Formula & Symmetry & Method & Result \\
\hline
BaScF$_{5}$ & No. 107 & ML-r2SCAN meta-GGA & ion-clamped dielectric constant 2.3 \\
Sr$_{2}$Si(CN$_{2}$)$_{4}$ & No. 121 & ML-r2SCAN meta-GGA & ion-clamped dielectric constant 3.1 \\
SrLa$_{2}$Se$_{4}$ & No. 62 & ML-r2SCAN meta-GGA & ε$_{elec}$ from r2SCAN 6.3 \\
Li$_{4}$TaCr$_{4}$O$_{10}$ & No. 14 & ML-HSE06, on the structure from r2SCAN+U & ion-clamped dielectric constant 4.5 \\
Rb3NaMnZnRu2O10 & C2/c & ML-r2SCAN and HSE06 & ion-clamped dielectric constant 4.3 \\
KCuPtS$_{3}$ & No. 193 & ML-r2SCAN meta-GGA & ε$_{elec}$ from r2SCAN 8 \\
Ga$_{2}$Sn$_{2}$O$_{7}$ & No. 14 & ML-r2SCAN meta-GGA & ion-clamped dielectric constant 3.8 \\
CuGa$_{5}$Se$_{8}$ & No. 111 & ML-HSE06 hybrid DFT & ion-clamped dielectric constant 7.0 \\
RaTi$_{3}$Cd$_{2}$O$_{9}$ & No. 2 & ML-HSE06, on the structure from r2SCAN & ion-clamped dielectric constant from the HSE06 hybrid functional 4.2 \\
HgMgS$_{2}$ & No. 8 & ML-HSE06 hybrid DFT & ion-clamped dielectric constant 5.3 \\
Cs2Na2SrCaHf2H16 & P1 & ML-r2SCAN meta-GGA & ε$_{elec}$ from r2SCAN 3.3 \\
AgCd$_{2}$AlO$_{4}$ & No. 121 & ML-HSE06 hybrid DFT & ion-clamped dielectric constant 4.0 \\
CaAl$_{2}$Zn$_{3}$Sb$_{2}$S$_{12}$ & No. 2 & ML-r2SCAN and r2SCAN+rVV10 & ion-clamped dielectric constant 6.0 \\
BaAu$_{2}$SnSe$_{4}$ & No. 20 & ML-HSE06 hybrid DFT & ion-clamped dielectric constant 7.2 \\
Ca$_{3}$Ti$_{2}$O$_{7}$ & No. 60 & ML-HSE06 hybrid DFT & ion-clamped dielectric constant 4.4 \\
Ba2CaH6 & Pnma & ML-r2SCAN meta-GGA & ion-clamped dielectric constant 3.9 \\
cesium calcium uranium selenide (Cs3Ca2USe6) & C2/m & ML-r2SCAN meta-GGA & ε$_{elec}$ from r2SCAN 4.9 \\
BaMo$_{2}$O$_{3}$(VO$_{4}$)(V$_{2}$O$_{7}$) & No. 9 & ML-r2SCAN+U and HSE06 & ion-clamped dielectric constant 4.4 \\
CuZn$_{2}$AlTe$_{4}$ & No. 31 & ML-r2SCAN meta-GGA & ε$_{elec}$ from r2SCAN 8 \\
Ni$_{2}$Si(P$_{2}$O$_{7}$)$_{2}$ & No. 15 & ML-r2SCAN+U and HSE06 & ion-clamped dielectric constant 2.6 \\
Y7CuMn8Te8O48 & P1 & ML-HSE06, on the structure from r2SCAN+U & ion-clamped dielectric constant 4.1 \\
Zr$_{2}$TiGeO$_{8}$ & No. 82 & ML-r2SCAN meta-GGA & ε$_{elec}$ from r2SCAN 5.1 \\
BaMn$_{2}$(P$_{2}$O$_{7}$)$_{2}$ & No. 2 & ML-HSE06 hybrid DFT & ion-clamped dielectric constant 2.9 \\
Sr$_{6}$Al$_{2}$ZnAs$_{2}$S$_{7}$ & No. 4 & ML-r2SCAN meta-GGA & ε$_{elec}$ from r2SCAN 5.3 \\
C10H15N3O8 & P1 & ML-r2SCAN and r2SCAN+rVV10 & ion-clamped dielectric constant 2.6 \\
CaCuF$_{4}$ & No. 140 & ML-PBEsol+U & ion-clamped dielectric constant 2.5 \\
PbMgNpO$_{6}$ & No. 163 & ML-r2SCAN meta-GGA & ion-clamped dielectric constant 5.4 \\
BaSnOSe & No. 62 & ML-HSE06 hybrid DFT & ion-clamped dielectric constant 6.1 \\
Li$_{24}$Sb$_{2}$Te$_{7}$Se$_{3}$S$_{5}$ & No. 2 & ML-HSE06 hybrid DFT & ion-clamped dielectric constant 5.3 \\
Na2GeO3 & Cmc21 & ML-r2SCAN meta-GGA & ε$_{elec}$ from r2SCAN 2.6 \\
GaZrTaO6 & P42nm & ML-r2SCANh & ion-clamped dielectric constant 4.5 \\
BaMnO3 & P63mc & ML-HSE06 hybrid DFT & ion-clamped dielectric constant 4.8 \\